ZnSe(001) covered by YIn3
functional: ML-DFT (r2SCAN)
γ_int: -0.5 J m⁻²

GaAs(001) covered by ZrNi
functional: ML-DFT (r2SCAN)
γ_int: -0.1 J m⁻²

Cd2SeTe(110) covered by Pd3B
functional: ML-DFT (r2SCAN)
γ_int: 0.6 J m⁻²

SiGe(001) covered by Mo3Os
functional: ML-DFT (r2SCAN)
γ_int: 0.9 J m⁻²

α-Ga2O3(11-20) covered by Zr5Si3
functional: ML-DFT (r2SCAN)
γ_int: -3.6 J m⁻²

Ta2B on InP(001)
functional: ML-DFT (r2SCAN)
γ_int: 0.7 J m⁻²

TiSe on GaAs(110)
functional: ML-DFT (r2SCAN)
γ_int: 0.8 J m⁻²

diamond(001) covered by NbIr3
functional: ML-DFT (r2SCAN)
γ_int: 4.6 J m⁻²

ScRu on GaN(10-10)
functional: ML-DFT (r2SCAN)
γ_int: 0.2 J m⁻²

Ge(111) covered by Ni
functional: ML-DFT (r2SCAN)
γ_int: 0.0 J m⁻²

InAlP2(110) covered by ZrSi
functional: ML-DFT (r2SCAN)
γ_int: 0.6 J m⁻²

N-terminated diamond(001) covered by PtSn
functional: ML-DFT (r2SCAN)
γ_int: 4.1 J m⁻²

InGaAs2(001) covered by Ti2AlC
functional: ML-DFT (r2SCAN)
γ_int: -0.3 J m⁻²

LaZn5 on diamond(001)
functional: ML-DFT (r2SCAN)
γ_int: 3.8 J m⁻²

Si(111) covered by Re
functional: ML-DFT (r2SCAN)
γ_int: 0.9 J m⁻²

Lu5Si3 on AlGaN2(0001)
functional: ML-DFT (r2SCAN)
γ_int: -0.2 J m⁻²